triclinic C15H11ClN4 in P-1 / ML-r2SCAN+rVV10 / electron effective mass m*: 6.8 m_e
Imma Zn2SnO4(101) [spinel (111)] on P63mc InN(10-10), fit 2 / ML-r2SCAN+rVV10 (remark: this method failed a lab check) / work of separation per unit area: 1.86 J/m^2
CaTmMgPb in F-43m / ML-r2SCAN / formation energy: -0.35 eV/atom
tetragonal ScHf2TaC4 in P4/mmm / ML-r2SCAN / elastic shear modulus: 194 GPa
monoclinic Ca2PtTiO6 in P21/c / ML-GW (G0W0 from r2SCAN) / predicted band gap: 2.66 eV
monoclinic Mg5ZnO6 in C2/m, O vacancy defect (Vac(O)) / ML-DD-RSH-CAM (remark: further charges may be stable) / trap level E_t − E_v (+1/0): 4.53 eV
Pd9Cu2Ag in P4/mmm / ML-r2SCAN / K_0: 175 GPa
trigonal Ti4PdSi6 in P-3m1 / ML-r2SCAN / intrinsic resistivity at 300 K: 47 uOhm cm